Approximate values from a learned model for real and hypothetical materials.

Within ML-DD-RSH-CAM, F vacancy in KAsF6 [R-3m] (remark: further charges may be stable) is found to have an ε(−/0) − Ev of 9.34 eV.
A calcium-on-lanthanum substitution in CuGeLa3S7 [No. 173] was studied in ML-HSE06 hybrid DFT (remark: further charges may be stable), where its ε(−/0) − Ev equals 0.34 eV.
Within ML-r2SCAN with HSE06 band edges, a lithium-site vacancy in KLiMoO4 [No. 9] (remark: further charges may be stable) is found to have an ε(−/0) − Ev of 1.74 eV.
Within ML-r2SCAN+rVV10 with HSE06 band edges, a lithium-on-cadmium substitution in CdCu2SiTe4 [No. 121] (remark: further charges may be stable) is found to have an ε(−/0) − Ev of 0.03 eV.
Within ML-HSE06 hybrid DFT, a magnesium-on-aluminum substitution in Al2B2F2O6Sn [No. 141] (remark: further charges may be stable) is found to have an ε(−/0) − Ev of 0.84 eV.
A sulfur-site vacancy in Bi3LiS5 [No. 2] was studied in ML-DD-RSH-CAM (remark: further charges may be stable), where its ε(−/0) − Ev equals 1.60 eV.
Sb vacancy in Sr3Al3SbSi2O14 [P321] was studied in ML-r2SCAN with HSE06 band edges (remark: further charges may be stable), where its ε(−/0) − Ev equals 2.04 eV.
A lithium-on-calcium substitution in Ca2O3Sr [No. 164] was studied in ML-r2SCAN with HSE06 band edges (remark: further charges may be stable), where its ε(−/0) − Ev equals 0.99 eV.
Within ML-HSE06 hybrid DFT, an aluminum-on-germanium substitution in GeS2 [No. 142] (remark: further charges may be stable) is found to have an ε(−/0) − Ev of 0.67 eV.
A lithium self-interstitial in GaGe2LiP4 [No. 121] was studied in ML-HSE06 hybrid DFT (remark: further charges may be stable), where its ε(−/0) − Ev equals 1.37 eV.
V on Zn's site in Cd2ZnTe2S [P2/c] was studied in ML-r2SCAN+rVV10 with HSE06 band edges (remark: further charges may be stable), where its ε(−/0) − Ev equals 2.11 eV.
A manganese-on-silicon substitution in SSeSi [No. 12] was studied in ML-r2SCAN+rVV10 with HSE06 band edges (remark: further charges may be stable), where its ε(−/0) − Ev equals 1.47 eV.
Within ML-HSE06 hybrid DFT, Y on Hf's site in Al2HfO5 [Cmcm] (remark: further charges may be stable) is found to have an ε(−/0) − Ev of 0.76 eV.
A lithium-on-magnesium substitution in Ag2MgO4Ru [No. 82] was studied in ML-r2SCAN with HSE06 band edges (remark: further charges may be stable), where its ε(−/0) − Ev equals 0.50 eV.
Within ML-r2SCAN with HSE06 band edges, a lithium-on-cadmium substitution in CdIn2Se4Si [No. 31] (remark: further charges may be stable) is found to have an ε(−/0) − Ev of 0.05 eV.
A silver-on-zinc substitution in CdTe2Zn [No. 122] was studied in ML-r2SCAN+rVV10 with HSE06 band edges (remark: further charges may be stable), where its ε(−/0) − Ev equals 0.13 eV.